Formula	Symmetry	System	Method	Remark	Result
Mg2Nb2O7	C2/m, No. 12	-	ML-DFT-r2SCAN	-	bulk modulus 107 GPa
CaCo6Ga4Ir7LaMn3	Cmmm, No. 65	-	ML-DFT-r2SCAN	-	estimated band gap 0.00 eV
(In0.7Ga0.19Al0.11)2O3 glass	-	-	ML-r²SCAN+rVV10	a learned potential made the glass	formation energy -1.98 eV/atom
Lu2GaIn3	R-3m	(20-25) surface	ML-DFT-r2SCAN	-	work function 3.82 eV
LaInO3/Ca0.5Pb0.5Zr0.5Hf0.5O3 heterostructure, pseudomorphic on AgNbO3(001)	-	-	an ML model of a dielectric-dependent hybrid+SOC	this method failed a lab check	hole barrier from the first layer into the second -0.83 eV
amorphous Si49Y31Al20 oxide	-	-	ML-r²SCAN+rVV10	a learned potential made the glass	density 3.44 g/cm³
Ru	P63/mmc	dilute Al solute	ML-DFT-r2SCAN	-	heat of solution from its element -0.64 eV
BiGeSe2	Cm	(001) surface	ML-DFT-PBEsol	-	work function 4.54 eV
AsP3Sn2Zn2	C2, No. 5	Li at the Sn position, at the allowed chemical potentials that minimize its formation energy	ML-r²SCAN with HSE06 band edges	further charges may be stable	formation energy with Fermi level in mid gap 1.58 eV
F6GaLa	R-3, No. 148	at 300 kelvin	ML-DFT-r2SCAN	-	isotopically pure lattice thermal conductivity 2.01 W/(m K)
OTiV3	Cm, No. 8	-	ML-DFT-r2SCAN	-	formation energy -1.03 eV/atom
Ca2NbO12RhSr4	I4/m, No. 87	-	ML-r²SCAN+U and PBEsol+U	-	static dielectric constant 34.4
Zn-Cu glass (37 at.% Cu, balance Zn)	-	-	ML-DFT-r2SCAN	a learned potential made the glass; the modulus is about 15% above a fully relaxed glass's	Young's modulus 81 GPa
Sb(0001) in contact with Zr-terminated Zr2SnC(0001)	-	-	ML-r²SCAN+rVV10	this method failed a lab check	work of separation 2.11 J/m²
Na12(CN2)5	C2/m	-	ML-DFT-r2SCAN	-	estimated band gap 2.08 eV
(11-20)-oriented Bi3OTe3 surface	P6_3/m, No. 176	-	ML-r²SCAN+rVV10	-	surface energy 0.32 J/m2
Si0.59375Ge0.40625/Zn0.9375Mg0.0625Se on Ge(110)	-	-	ML-HSE06+SOC	this method failed a lab check	hole barrier from the first layer into the second 1.23 eV
Al0.25Ga0.75As0.375P0.625/MgSe0.5S0.5 heterostructure, pseudomorphic on GaAs(001)	-	-	ML-HSE06+SOC	this method failed a lab check	electron barrier from the first layer into the second 0.17 eV
B4NbZr	Immm, No. 71	-	ML-DFT-r2SCAN	-	estimated band gap 0.00 eV
Al37.6Zr6.6O27.9N27.9 glass	-	-	ML-r²SCAN+rVV10	a learned potential made the glass	density 3.57 g/cm³
Pnma Ni3B(001) on P63/mmc MoS2(0001)	-	-	ML-r²SCAN+rVV10 with HSE06 band edges	this method failed a lab check	electron barrier 0.66 eV
Ag6Ca3ScSi3Sn	P4mm, No. 99	-	ML-DFT-r2SCAN	-	estimated band gap 0.00 eV
Ag(001) on Y2O3(110) (bixbyite structure)	-	-	ML-r²SCAN+rVV10 with HSE06 band edges	-	electron barrier 2.64 eV
Bi in Cu at 900 K	-	-	ML-DFT-r2SCAN	-	free energy of segregation to grain boundaries -1.00 eV
(010)-oriented CaO6Si2Zn surface	C2/c, No. 15	from the bulk band edges	ML-DFT-HSE06	-	ionization potential 8.37 eV
MgNd2S3	C2/m, No. 12	-	ML-DFT-r2SCAN	-	shear modulus 43.1 GPa
(110)-oriented Ge5Ni11 surface	Pm-3m, No. 221	-	ML-DFT-r2SCAN	-	adsorption energy of S by r2SCAN -2.18 eV
GePd2Sc	Pbcm, No. 57	-	ML-DFT-r2SCAN	-	estimated band gap 0.00 eV
ZnS(110)/TaNi2 interface	-	-	ML-DFT-r2SCAN	-	interface energy 1.22 J/m²
Cs2KNaTe2	Ibam	(010) surface	ML-r²SCAN+rVV10	-	ionization potential 3.25 eV
Ba(110) on B-ended NbB2(0001) (aluminium diboride structure)	-	-	ML-r²SCAN+rVV10	this method failed a lab check	work of separation 2.78 J/m²
MgS(100) (Fm-3m)/CdSe(110) (F-43m) junction	-	-	ML-r²SCAN+rVV10 with HSE06 band edges	-	valence offset (film less substrate) -0.32 eV